monoclinic Zn₄Ga₂HgSeS₅ (C2/c, monoclinic), temperature: 300 by ML-r2SCAN+rVV10 → average LTC at 300 K excluding isotope scattering, from r2SCAN Boltzmann transport calculations 3.1 W m⁻¹ K⁻¹